Machine-learning estimates, not calculations

formula & symmetry & system & method & remark & result \\
\hline
rutile titanium dioxide & #136 & pair made of an O interstitial and a Cl interstitial defect & estimated DFT-HSE06 & - & binding energy (positive if bound) for neutral defects 0.26 eV \\
cubic boron arsenide & - & pair made of a F interstitial defect and a F interstitial defect & ML-estimated DFT-HSE06 & - & binding energy (positive if bound) for $\mathrm{F_{i}}$′ + $\mathrm{F_{i}}$′ ⇌ ($\mathrm{F_{i}}$-$\mathrm{F_{i}}$)′′ -0.12 eV \\
bromellite (beryllium oxide) & - & pair made of a Zr dopant on a Be site and a Cl dopant on an O site & ML-DFT-HSE06 & - & binding energy (positive if bound) for $\mathrm{Cl_{O}}$′ + $\mathrm{Zr_{Be}}^{×}$ ⇌ ($\mathrm{Cl_{O}}$-$\mathrm{Zr_{Be}}$)′ 2.76 eV \\
alpha-quartz silica & - & pair made of a F interstitial defect and a Lu dopant on a Si site & ML-predicted DFT-HSE06 & shallow levels aren't counted & (0/−) acceptor level above the valence band 2.26 eV \\
germanium dioxide & #136 & $\mathrm{W_{i}}$ migration, rutile, 2+ charge state & ML-DFT-r2SCAN & - & migration barrier 1.81 eV \\
zinc selenide & #216 & $\mathrm{Ru_{i}}$ migration, zinc-blende, 1+ charge state & estimated DFT-r2SCAN & - & migration barrier 0.68 eV \\
2H-molybdenum disulfide & - & pair made of a N interstitial defect and a Ge dopant on a Mo site & surrogate DFT-HSE06 & - & binding energy (positive if bound) for $\mathrm{Ge_{Mo}}$′ + $\mathrm{N_{i}}^{•}$ ⇌ ($\mathrm{Ge_{Mo}}$-$\mathrm{N_{i}}$)$^{×}$ 1.09 eV \\
yttrium oxyfluoride & #166 & $\mathrm{Au_{i}}$ migration, rhombohedral, 2+ charge state & surrogate DFT-r2SCAN & - & migration barrier 1.68 eV \\
zinc-blende InP & F-43m & I on P's site next to Si on In's site & ML-predicted DFT-HSE06 & - & binding energy (positive if bound) for Fermi energy at the valence band edge -0.73 eV \\
silicon & #227 & $\mathrm{Ga_{i}}$ migration, diamond-cubic, 3+ charge state & ML-estimated DFT-HSE06 & - & migration barrier 1.2 eV \\
zinc-blende gallium arsenide & - & pair made of a Mo dopant on a Ga site and a Fe dopant on a Ga site & ML-DFT-HSE06 & shallow levels aren't counted & (2+/+) double donor level above the valence band 0.1 eV \\
C-type scandium oxide & - & pair made of a Ta dopant on a Sc site and a Ge dopant on a Sc site & surrogate DFT-HSE06 & shallow levels aren't counted & (3+/+) transition level above the valence band 3.49 eV \\
silicon carbide & #186 & $\mathrm{Co_{i}}$ migration, 4H, 3+ charge state & surrogate DFT-r2SCAN & - & migration barrier 3.1 eV \\
GaSb & F-43m & Re migration by the interstitial mechanism, zinc-blende, charge -1 & ML-DFT-HSE06 & - & migration barrier 1 eV \\
C & Fd-3m & O on C's site next to interstitial Fe & surrogate DFT-HSE06 & - & binding energy (positive if bound) for $\mathrm{O_{C}}^{•}$ + $\mathrm{Fe_{i}}^{•}$ ⇌ ($\mathrm{O_{C}}$-$\mathrm{Fe_{i}}$)$^{••}$ 1.37 eV \\
boron nitride & #216 & $\mathrm{K_{i}}$ migration, zinc-blende, 1+ charge state & ML-estimated DFT-HSE06 & - & migration barrier 1.89 eV \\
LiTaO3 & R3c & Au migration by the interstitial mechanism, rhombohedral, charge -1 & ML-predicted DFT-r2SCAN & - & migration barrier 1.31 eV \\
sinoite (disilicon dinitride oxide) & - & pair made of a H interstitial defect and a C dopant on a Si site & ML-predicted DFT-HSE06 & shallow levels aren't counted & (−/3−) transition level above the valence band 6.21 eV \\
wurtzite gallium nitride & - & pair made of a Fe interstitial defect and a F dopant on a N site & surrogate DFT-HSE06 & - & binding energy (positive if bound) for $\mathrm{F_{N}}^{••}$ + $\mathrm{Fe_{i}}^{•}$ ⇌ ($\mathrm{F_{N}}$-$\mathrm{Fe_{i}}$)$^{•••}$ -1.05 eV \\
wurtzite aluminum nitride & #186 & pair made of a Sc dopant on an Al site and a P dopant on a N site & estimated DFT-HSE06 & shallow levels aren't counted & (4+/3+) transition level above the valence band 0.11 eV \\
In2O3 & Ia-3 & As migration by the interstitial mechanism, bixbyite, charge -1 & ML-predicted DFT-HSE06 & - & migration barrier 1.42 eV \\
CuAu-type InGaAs$_{2}$ & - & pair made of a missing In atom and a Cl dopant on an As site, ordered arrangement of the alloy atoms & estimated DFT-HSE06 & shallow levels aren't counted & (+/0) donor level above the valence band 0.03 eV \\
rutile tin dioxide & - & pair made of a Zn dopant on a Sn site and a W dopant on a Sn site & ML-predicted DFT-HSE06 & shallow levels aren't counted & (2+/+) double donor level above the valence band 0.07 eV \\
baddeleyite (zirconia) & - & pair made of a Ta dopant on a Zr site and an As dopant on an O site & ML-estimated DFT-HSE06 & - & binding energy (positive if bound) for $\mathrm{As_{O}}^{•••••••}$ + $\mathrm{Ta_{Zr}}^{•}$ ⇌ ($\mathrm{As_{O}}$-$\mathrm{Ta_{Zr}}$)$^{••••••••}$ -0.95 eV \\